These calculated values have been blurred a little, so none is exact.

Note that the approximate HSE06 ΔE_seg (Al0.25Ga0.75As bulk → interface) for the Al0.25Ga0.75As/GaAs(001) heterojunction with an interfacial Cl interstitial (areal density 1.56 × 10¹⁴ cm⁻²) is about -0.04 eV.
For a system consisting of a defect pair of a substitutional zinc impurity at the gallium site and a substitutional tellurium impurity at the arsenic site in zinc-blende AsGa, the approximate r²SCAN E(d = 4.7 Å) − E(nearest pair) for q = 0 (lowest found) is 0.3 eV.
The approximate r2SCAN (VASP, relaxed) functional places the impurity segregation energy from the bulk for P for Si in plane 2 (site 2, with 3 Ge and 1 Si as neighbours) at a contact of amorphous Ti0.50(Si,Ge)0.50 on Si0.5Ge0.5, sample 11 at about -0.5 eV.
The entry for Bi2Se3 on MoSi2N4 records the approximate r2SCAN+rVV10 with HSE06 band edges conduction band offset (Bi2Se3 relative to MoSi2N4) as about -1.33 eV.
The approximate r²SCAN number for the ΔE_seg per defect of the Cu Σ17(530) GB with interstitial S at site 1 is about -1.36 eV.
The approximate r²SCAN energy change on moving the impurity from bulk silicon to the interface for the copper interstitial defect at the interface formed by Si0.75Ge0.25 on the (110) face of silicon (areal density 0.6 × 10¹⁴ cm⁻²) (remark: the alloy is an ordered stand-in) is about 0.03 eV.
The approximate r2SCAN (VASP, relaxed) data give the impurity segregation energy from the bulk for Sn for Ge in plane 2 (site 5, with 3 Ge and 1 Si as neighbours) at a contact of amorphous Ti0.50(Si,Ge)0.50 on Si0.5Ge0.5, wide sample 9 as about -0.4 eV.
With exchange and correlation described by approximate r2SCAN+rVV10 with HSE06 band edges, the conduction band offset (Bi4Ge3O12 relative to ZnTe) for the bismuth germanate (110)/zinc telluride (110) heterointerface is -0.55 eV.
Using approximate HSE06, we find that the ΔE_seg (AlN bulk → interface) for substitutional Zn on the Al or Ga site at the AlN/GaN(0001) heterointerface (areal density 2.85 × 10¹⁴ cm⁻²) is about -0.18 eV.
Note that the approximate HSE06 Em (3D) for Si_i diffusion in α-quartz GeO2 (P3_121, No. 152, neutral) (remark: r2SCAN's barrier changed by +0.45 eV from the smaller supercell to the larger, so it may not be converged in the cell's size; In r2SCAN a form with the displaced host atom further from the guest, or the host further rearranged, lies up to 0.1 eV below the lowest compact form; At the highest saddle the closed shell isn't the lowest electronic state) is 3.97 eV.
